K2Mn(CO3)2 (R-3m), (11-23) surface, from the bulk band edges by ML-r2SCAN+U => ionization potential 4.44 eV
Ca3(BO3)As(10-11) surface (P6_3/mmc), from the bulk band edges by ML-DFT (r2SCAN) => ionization potential 3.55 eV
Cd3In4HgTe4P4(110) surface (Pm), from the bulk band edges by ML-hybrid DFT (HSE06) => ionization potential 5.43 eV
Sr2NiWO6 (I4/m), (100) surface, from the bulk band edges by ML-r2SCAN+U => ionization potential 6.49 eV
SnSe (Cmc21), (150) surface, from the bulk band edges by ML-hybrid DFT (HSE06) => ionization potential 4.90 eV
Zn3InGaO6 (R3m), (0001) surface, from the bulk band edges by ML-DFT (r2SCAN) => ionization potential 6.07 eV
lanthanum arsenate(210) surface (P-1), from the bulk band edges by ML-hybrid DFT (HSE06) => ionization potential 8.44 eV
NbOAt2 (C2), (100) surface, from the bulk band edges by ML-hybrid DFT (HSE06) => ionization potential 5.38 eV
CsGd(CO3)2(-121) surface (P-1), from the bulk band edges by ML-DFT (r2SCAN) => ionization potential 6.33 eV
Mg2ZnO3(01-12) surface (P-3m1), from the bulk band edges by ML-DFT (r2SCAN) => ionization potential 5.36 eV
ZnPt(CS)4 (P42/mcm), (100) surface, from the bulk band edges by ML-DFT (r2SCAN) => ionization potential 6.46 eV
potassium ozonide(010) surface (Aea2), from the bulk band edges by ML-DFT (r2SCAN) => ionization potential 5.09 eV
Al2AsP (P-4m2), (114) surface, from the bulk band edges by ML-DFT (r2SCAN) => ionization potential 5.74 eV
dipotassium sodium hexafluoroaluminate(11-20) surface (R-3m), from the bulk band edges by ML-hybrid DFT (HSE06) => ionization potential 9.86 eV
CsMo3O8(0001) surface (P-3m1), from the bulk band edges by ML-hybrid DFT (HSE06) => ionization potential 4.58 eV
Rb4MnAs2S8(010) surface (P-1), from the bulk band edges by ML-r2SCAN+rVV10 => ionization potential 4.10 eV